Crystal  Symmetry  System  Theory  Remark  Result
amorphous Hf0.6Pr0.4O1.54N0.17 gate dielectric on 4H-SiC  -  -  ML-r2SCAN with hybrid band edges  a learned potential made the glass; this method failed a lab check; 4f levels left out  conduction band offset Ec(Hf0.6Pr0.4O1.54N0.17) − Ec(4H-SiC) 0.42 eV
BaSn0.25Ti0.75O3/YIn0.75Lu0.25O3 on KTaO3(001)  -  -  an ML model of a dielectric-dependent hybrid+SOC  this method failed a lab check  valence band offset Ev(BaSn0.25Ti0.75O3) − Ev(YIn0.75Lu0.25O3) -0.24 eV
AlSb0.125As0.875/Al0.875Ga0.125P0.625Sb0.375 heterojunction, pseudomorphic on GaAs(001)  -  -  ML-HSE06+SOC  this method failed a lab check  conduction band offset Ec(Al0.875Ga0.125P0.625Sb0.375) − Ec(AlAs0.875Sb0.125) -0.02 eV
γ′-Cu3Al(021) contact to cubic Mg2Ge(110), coincidence cell 3  -  -  ML-r2SCAN+rVV10 with HSE06 band edges  this method failed a lab check  n-type Schottky barrier 0.08 eV
non-crystalline (La2O3)0.538(TiO2)0.462  -  -  ML-r2SCAN+rVV10  a learned potential made the glass  elastic modulus (E) 87 GPa
monoclinic Mg2ScAlB8  P2/m  -  ML-r2SCAN  -  heat of formation -0.34 eV per atom
orthorhombic FeNiB  Pnma  (010)-oriented surface  ML-r2SCAN  -  workfunction 4.61 eV
monoclinic C14H16N2O2S4  P2_1/c  -  ML-r2SCAN+rVV10  -  hole effective mass mh* 7.0 m0
TiPdSn  P63/mmc  neutral Pd vacancy, Pd-rich  ML-r2SCAN  -  ΔEf 1.42 eV
orthorhombic Ta7Tl2Te19  Pnnm  (100)-oriented surface  ML-r2SCAN+rVV10  -  surface formation energy 0.21 J/m^2
fergusonite CeNbO4  -  -  ML-r2SCAN+U  without LO-TO splitting  ω_max(Γ) 796 cm^-1
rhombohedral Cu(NO3)2  R-3  -  ML-r2SCAN  -  modulus of elasticity in shear 10.5 GPa